Machine-learning estimates for materials that may not exist (not simulated directly)

We ran ML-r²SCAN on monoclinic beryllium molybdate [No. 14] and found that its hole effective mass is 6.1 m_0. When the (1 1 0) surface of tetragonal SnGe2Si [No. 122] (from the bulk band edges) is calculated with ML-r²SCAN, the E_vac − E_VBM is 4.76 eV. We ran ML-r²SCAN on hexagonal In3Pt2Ca3 [No. 189] and found that its estimated VBM–CBM gap is 0.00 eV. When cubic Al2BeS4 [No. 227] is calculated with ML-r²SCAN, the optical dielectric constant calculated with r2SCAN is 5.83.